1. (001) orthorhombic BaY₂C₂ surface [Pbcn, #60]: ML-r2SCAN+U VBM depth below vacuum 2.0 eV
2. Ga6ThTe8 [P63/mmc]: ML-HSE06+D3 estimated band gap 1.1 eV
3. Fe6Pt2RhAu3 [P42/mcm], (112) surface: ML-DFT (r2SCAN) specific surface energy 1.7 J m⁻²
4. Pd(001) on MgF2(110) (rutile structure): ML-r2SCAN+rVV10 (remark: this method failed a lab check) interfacial cleavage energy 0.6 J m⁻²
5. trigonal NaTlHg₃PdF₁₂ [P312, #149]: ML-DFT (r2SCAN) electron band mass 0.7 m_e
6. (111) cubic ErCu₄Au surface [F-43m, #216]: ML-RPBE RPBE-calculated chlorine adsorption energy ΔE_Cl* -2.0 eV
7. NaFeF3 [Cmcm]: ML-hybrid DFT (HSE06) clamped-ion dielectric permittivity ε(∞) 2.2
8. Pm-3m TbHg(100) on Pm-3m YZn(100): ML-r2SCAN+rVV10 (remark: this method failed a lab check) work of separation (WoS) 2.8 J m⁻²
9. LaInO₃/KTaO₃ interface (substrate: K₀.₅Ag₀.₅TaO₃(001)): an ML model of a dielectric-dependent hybrid+SOC (remark: this method failed a lab check) hole barrier from the first layer into the second layer 0.3 eV
10. a-B₀.₈Sc₀.₂O₁.₅ deposited on Ge: ML-r2SCAN with hybrid band edges (remark: a learned potential made the glass; this method failed a lab check) conduction band discontinuity (insulator relative to the semiconductor) 4.3 eV
11. monoclinic Y₁₃HfRa₇Se₇ [C2, #5]: ML-hybrid DFT (HSE06) estimated band gap 0.0 eV
12. (110) tetragonal Cu₂BeGeTe₄ surface [I-4, #82]: an ML model of the study of adsorption in HSE06 (starting from r2SCAN's structures) adsorption energy E_ads of CO calculated with the HSE06 hybrid functional -0.8 eV